Formula, Space group, Case, Method, Remark, Result
Sr2SeS, R-3m, -, ML-r2SCAN, -, C33 85 GPa
Ti₃VS₆, R3̄, -, ML-r2SCAN, -, incompressibility K 68 GPa
NH4Ga3F9, P63mc, -, ML-r2SCAN, -, density 3.65 g cm⁻³
K₃Np(PO₄)₂, P2₁/m, -, ML-HSE06, -, estimated smallest direct gap 3.86 eV
Y2Pd3RuIn4, P-4m2, -, ML-r2SCAN, -, compressional wave velocity 3.94 km/s
SrSnTe₂, P4/mmm, -, ML-r2SCAN+rVV10, -, estimated smallest direct gap 0.57 eV
zirconium monocarbide, P6̄m2, -, ML-r2SCAN+rVV10, -, atomisation energy per atom 7.64 eV per atom
La2TaS6, P21/c, -, ML-r2SCAN+rVV10, -, formation energy with SOC -1.78 eV per atom
Rb₃KMg₂H₈, P3̄m1, -, ML-r2SCAN shifted to the HSE06 gap, -, estimated blueshift of the absorption onset from the bandgap 0.185 eV
La₆Pr₂Ag₉Pd₆Pt₂, C2/m, -, ML-r2SCAN, -, visible light transmission (VLT) through a 10 nm film 34.3 %
Ag2GaBO4, P-1, -, ML-r2SCAN, -, Young's modulus of elasticity 82 GPa
"Hf–Al–O–N glass (24.6 at.% Hf, 11.6 at.% Al, 58.8 at.% O and 5.1 at.% N)", -, -, ML-r2SCAN+rVV10, a learned potential made the glass, average coordination number of the cations 5.79
In₅GaS₆, P2₁/m, -, ML-r2SCAN + SOC, -, α (VB spin splitting) 0.0000 eV Å
Nd3CuSiS7, P63, -, ML-r2SCAN shifted to the HSE06 gap, -, Abbe coefficient 12.8
AgCu₂MnSe₄, I4̄2m, -, ML-r2SCAN, -, highest phonon frequency ω_max 258 1/cm
AgIn(MoO4)2, C2/m, -, ML-r2SCAN, -, estimated smallest direct gap 2.79 eV
Pt₃HfO₈, P6₃mc, -, ML-r2SCAN, -, effective hole mass parallel to the ab plane 6.3 mₑ
K₂Sc₂PaB₄S₁₂, Pm, -, ML-r2SCAN+rVV10 shifted to the HSE06 gap, -, ideal PCE at 0.5 μm absorber thickness (direct transitions only) 12.4 %
MgIn₂Bi, P4/mmm, -, ML-r2SCAN+rVV10, -, √⟨v_F²⟩ 11.7 ×10⁵ m/s
NaLiZnS₂, P3m1, temperature: 300 K, ML-r2SCAN, -, median phonon scattering time for heat-carrying modes 5.2 ps
PbSrF₆, R3̄, -, ML-r2SCAN+U, -, phonon band center 226 1/cm
In₃GaO₆, Cmc2₁, -, ML-r2SCAN, -, estimated minimum direct band gap with spin-orbit coupling 1.77 eV
MnBe4Ni4Pd, Imma, -, ML-r2SCAN, -, SOC-corrected cohesive energy 4.45 eV per atom
"rhombohedral RbIO₃(112̄0) on tetragonal HgCdTe₂(100) [zincblende (110)], coincidence cell 3", -, -, ML-r2SCAN+rVV10, -, interface dipole (ID) -0.77 eV
Ta₅WPd₄, P4/mmm, -, ML-r2SCAN, -, absorptive part of the interband relative permittivity at 0.75 eV 56
RaCa₂(PO₄)₂, R3̄, -, ML-r2SCAN, -, electron m* (∥ c) 1.03 mₑ
Pr₂InCu₆Bi₆, P3̄m1, -, ML-r2SCAN+rVV10, -, N(EF) including spin-orbit coupling 0.270 per eV per atom
Nb₃Mn₈Ir, P3m1, -, ML-r2SCAN, -, incompressibility K 110 GPa
Mg₂Ni₄IrSb₃, P4̄m2, -, ML-r2SCAN, -, incompressibility K 118 GPa
Cd(0001)/orthorhombic perovskite-type NaTaO₃(120), -, -, ML-r2SCAN+rVV10, this method failed a lab check, work of adhesion (capped at twice the metal surface energy) 0.381 J m⁻²
Sr3Si4NiAu, F-43m, -, ML-r2SCAN, -, atomisation energy per atom 4.02 eV per atom
LaCeHfUO8, Pmmm, -, ML-HSE06, -, index of refraction (n) 2.19